ML-r2SCAN meta-GGA gives iodine in nickel at 600 K a ΔG_seg (bulk → GB) of -1.33 eV.
ML-r2SCAN meta-GGA gives the (100) surface of YCu4Au (space group F-43m) a surface energy γ of 1.53 J/m².
ML-r2SCAN with HSE06 band edges predicts that H at an interstitial site in Sr₄O₄Se₃ (space group Pm) (remark: further charges may be stable) has a trap level Et − Ev (+1/0) of 2.27 eV.
ML-DD-RSH-CAM predicts that a Se vacancy in HgBe₂SiTe₂Se₂ (space group C2) (remark: further charges may be stable) has a trap level Et − Ev (0/-1) of 1.46 eV.
ML-r2SCAN meta-GGA predicts that Y as a dilute alloying solute in bcc rhenium has a solution energy referenced to the solute's elemental chemical potential of 1.95 eV.
ML-r2SCAN meta-GGA predicts that the (011̄8) facet of Sn₂BaSb₂ (space group R3̄m) has a surface energy γ of 0.34 J/m².
ML-HSE06 hybrid DFT gives melt-quenched amorphous Si₀.₈₁Ta₀.₁₃Ti₀.₀₆OxNy (N/(N+O) = 0.14) (remark: a learned potential made the glass) an estimated electronic band gap taking tail states into account of 3.63 eV.
ML-r2SCAN meta-GGA gives a-Co₇₆Ta₂₄ (remark: a learned potential made the glass) a formation energy of 0.05 eV atom⁻¹.
ML-r2SCAN+rVV10 gives the (110) facet of ordered In₀.₈₇₅Al₀.₁₂₅As (space group F4̄3m) an ionisation energy of 5.18 eV.
ML-r2SCAN meta-GGA predicts that the (101) facet of AuFeIn₈Hf₃Y₃ (space group Pnma) has an electron work function of 4.01 eV.
ML-r2SCAN meta-GGA gives Mn₃Ni₁₀B₆Pt₁₀ (space group C2) an αV/3 at 300 K of 10.0 10⁻⁶/K.
ML-r2SCAN meta-GGA gives Sc₂LiSiGeHO₈ (space group Pnma) a hole effective mass mh* of 6.0 m_e.
ML-r2SCAN+rVV10 gives CdCu₂GeTe₃S (space group Cm) (at 300 K) a lattice thermal conductivity κ_pure of isotopically pure material of 3.9 W/mK.
ML-HSE06 hybrid DFT predicts that the (0001) facet of SiSeS (space group P3̄m1) (from the bulk band edges) has an ionisation energy of 6.36 eV.
ML-r2SCAN+rVV10 predicts that the 1L-Bi₂Te₃/Td-WTe₂ interface has an unrelaxed work of separation W_sep of 0.25 J/m².
ML-r2SCAN+rVV10 with HSE06 band edges gives a film of cubic ThO₂ (110) on rhombohedral LaAlO₃ (011̄2) a valence band offset Ev(ThO₂) − Ev(LaAlO₃) of -0.82 eV.
ML-r2SCAN+rVV10 gives K₈H₃Br₄Cl (space group R3̄m) (remark: without LO-TO splitting) a highest optical phonon frequency at Γ of 712 cm⁻¹.
ML-r2SCAN+rVV10 predicts that melt-quenched amorphous Si₀.₇S₀.₃ (remark: a learned potential made the glass) has a density (d) of 2.53 g/cm³.
ML-r2SCAN+rVV10 predicts that amorphous Ti8Te92 (remark: a learned potential made the glass) has a formation energy of 0.02 eV atom⁻¹.
ML-r2SCAN meta-GGA gives Ga₅ZnAg (space group C2/c) an electron-phonon resistivity at 300 K of 24.5 μΩ cm.
ML-r2SCAN meta-GGA gives melt-quenched amorphous Ge₇₅Mo₁₃Pd₁₂ (remark: a learned potential made the glass) a formation energy of 0.20 eV atom⁻¹.
ML-HSEsol gives Bi₂CaO₄ (space group P4₂/mbc) a static dielectric constant ε0 of 11.4.
ML-r2SCAN+U gives Mn₈BaO₁₆ (space group P2/c) a B0 of 141 GPa.
ML-r2SCAN meta-GGA predicts that Sm₄TeP₃Pd₂ (space group P6₃/mmc) has a shear modulus μ of 45.6 GPa.
ML-r2SCAN meta-GGA gives the (001) facet of GaLaSi (space group Pmma) an electron work function of 3.20 eV.
ML-r2SCAN+rVV10 with HSE06 band edges gives cubic Au (100) on tetragonal GeO₂ (110) (remark: this method failed a lab check) an Ec − EF at the interface of 0.25 eV.
ML-r2SCAN+rVV10 gives melt-quenched amorphous Hf₀.₆₇Lu₀.₃₃OxNy (N/(N+O) = 0.54) (remark: a learned potential made the glass) a modulus of elasticity of 148 GPa.
ML-r2SCAN+rVV10 gives the cubic Ca₂Nb₂O₇ (110)/hexagonal CdS (112̄0) interface (remark: this method failed a lab check) an ideal work of separation of 0.49 J/m².
ML-r2SCAN meta-GGA predicts that Co4Ga3Ge (space group P4/mmm) has a plasma energy ħω_p of 4.67 eV.
ML-HSE06 + SOC gives the InₓAl₁₋ₓAs (x = 0.625)/InₓGa₁₋ₓP (x = 0.3125) heterojunction, (001) orientation, at the in-plane lattice constant of GaSb (remark: this method failed a lab check) a valence band offset Ev(In₀.₆₂₅Al₀.₃₇₅As) − Ev(In₀.₃₁₂₅Ga₀.₆₈₇₅P) of -0.12 eV.
ML-r2SCAN meta-GGA predicts that amorphous SiO2/HfO2 with an oxide layer of 75% Sc and 25% Gd (remark: a learned potential made the glass; this method failed a lab check; the HfO2 is largely crystalline) has a Vt shift of -0.209 V.
ML-r2SCAN+rVV10 with HSE06 band edges gives P42/mnm CrO2(100) on Pm-3m BaZrO3(100) (remark: this method failed a lab check) an Ec − EF at the interface of 3.32 eV.